Surrogate-model predictions

Q: What does ML-r²SCAN+rVV10 give for Zn(0001) on Pd4Se(001)?
A: The work of separation is 3.3 J/m².

Task: estimate the ML-r²SCAN+rVV10 result for TlInS2(0001) on MgTe(10-10).
Answer: work of separation 0.2 J/m²

Task: estimate the ML-r²SCAN+rVV10 result for AgYTe2(001) on CaAgAs(10-10).
Answer: work of separation 1.1 J/m²

Q: What does ML-r²SCAN+rVV10 give for LaSb(100) on Pt2Si(100)?
A: The work of separation is 1.9 J/m².

Q: What does ML-r²SCAN+rVV10 give for BaSe3(100) on BeO(10-10)?
A: The work of separation is 0.5 J/m².

Q: What does ML-r²SCAN+rVV10 give for HfB2(0001) on Bi2Te2S(0001) (remark: this method failed a lab check: work of separation)?
A: The work of separation is 2.2 J/m².

Task: estimate the ML-r²SCAN+rVV10 result for W2B(101) on Ba3P2O8(01-15) (remark: this method failed a lab check: work of separation).
Answer: work of separation 1.4 J/m²

Task: estimate the ML-r²SCAN+rVV10 result for F-43m BeTe(110) on Pnma NdScO3(100).
Answer: work of separation 1.7 J/m²

Task: estimate the ML-r²SCAN+rVV10 result for NdHg(110) on CaCd2P2(0001) (remark: this method failed a lab check: work of separation).
Answer: work of separation 1.3 J/m²

Q: What does ML-r²SCAN+rVV10 give for Li(111) on Ni3Si(100)?
A: The work of separation is 2.6 J/m².

Task: estimate the ML-r²SCAN+rVV10 result for Ir(100) on La2O2S(0001) (remark: this method failed a lab check: work of separation).
Answer: work of separation 1.6 J/m²

Q: What does ML-r²SCAN+rVV10 give for monoclinic MoO2(10-1) on YPt2(111)?
A: The work of separation is 3.3 J/m².

Q: What does ML-r²SCAN+rVV10 give for KSmS2(0001) on cubic C(111)?
A: The work of separation is 0.7 J/m².

Q: What does ML-r²SCAN+rVV10 give for Nb(110) on CsAu(110) (remark: this method failed a lab check: work of separation)?
A: The work of separation is 1.5 J/m².

Task: estimate the ML-r²SCAN+rVV10 result for P-3m1 ZrTe2(0001) on P63/mmc Pt2B(0001).
Answer: work of separation 1.3 J/m²

Task: estimate the ML-r²SCAN+rVV10 result for BaSrTi2O6(100) [perovskite (110)] on BP(110).
Answer: work of separation 1.7 J/m²

Q: What does ML-r²SCAN+rVV10 give for FePt(001) on K2PdCl4(100) (remark: this method failed a lab check: work of separation)?
A: The work of separation is 0.1 J/m².

Q: What does ML-r²SCAN+rVV10 give for TaP(101) on Hf3AlN(001)?
A: The work of separation is 4.8 J/m².

Task: estimate the ML-r²SCAN+rVV10 result for Re(10-10) on PdSb2(111).
Answer: work of separation 2.9 J/m²

Task: estimate the ML-r²SCAN+rVV10 result for Pm-3m LaPb3(110) on Cmc21 Si2N2O(110) (remark: this method failed a lab check: work of separation).
Answer: work of separation 1.7 J/m²

Task: estimate the ML-r²SCAN+rVV10 result for P63/mmc WB2(0001) on Pm-3m NdB6(111).
Answer: work of separation 3.9 J/m²

Q: What does ML-r²SCAN+rVV10 give for WTe2(001) on Nb(110)?
A: The work of separation is 1.6 J/m².

Task: estimate the ML-r²SCAN+rVV10 result for V2AlC(0001) on AgAlTe2(110) (remark: this method failed a lab check: work of separation).
Answer: work of separation 2.4 J/m²

Task: estimate the ML-r²SCAN+rVV10 result for TaN(10-10) [P-6m2] on Y5Ge3(0001).
Answer: work of separation 1.9 J/m²